Machine-learning estimates, not calculations

* wurtzite AlN [P63mc], In on Al's site next to Si on N's site: ML-estimated hybrid DFT (HSE06) complex binding energy (energy cost of separating the pair) for (In_Al–Si_N)^2+ formed from In_Al^0 + Si_N^2+ 0.54 eV
* monoclinic zirconium oxide [P21/c], pair made of a Sn substitutional on Zr and a Ta substitutional on Zr (SnZr–TaZr): ML-hybrid DFT (HSE06) (remark: shallow levels aren't counted) (1+/1-) level relative to the valence band maximum 4 eV
* monoclinic hafnium dioxide, pair made of a Ba substitutional on Hf and a Mn substitutional on Hf (BaHf–MnHf): ML-hybrid DFT (HSE06) complex binding energy (energy cost of separating the pair) for neutral pair from neutral constituents 1.22 eV
* zinc-blende GaAs [F-43m], In on Ga's site next to interstitial Cr: surrogate hybrid DFT (HSE06) complex binding energy (energy cost of separating the pair) for (In_Ga–Cr_i)^0 formed from In_Ga^0 + Cr_i^0 0.08 eV
* sapphire (aluminium oxide), pair made of a Mg substitutional on Al and a P substitutional on O (MgAl–PO): estimated hybrid DFT (HSE06) (remark: shallow levels aren't counted) (6+/5+) level relative to the valence band maximum 0.21 eV
* 4H-carborundum, Sc hopping between interstitial positions, charge state +3: ML-estimated DFT (r2SCAN) migration barrier 2.27 eV
* tetragonal SrTiO3 [I4/mcm], Sb on Ti's site next to interstitial K: surrogate hybrid DFT (HSE06) complex binding energy (energy cost of separating the pair) for (Sb_Ti–K_i)^1+ formed from Sb_Ti^0 + K_i^1+ -0.1 eV
* elemental silicon, pair made of a substitutional Bi atom and interstitial Mn (Bi_Si–Mn_i): ML-estimated hybrid DFT (HSE06) complex binding energy (energy cost of separating the pair) for (Bi_Si–Mn_i)^0 formed from Bi_Si^0 + Mn_i^0 0.44 eV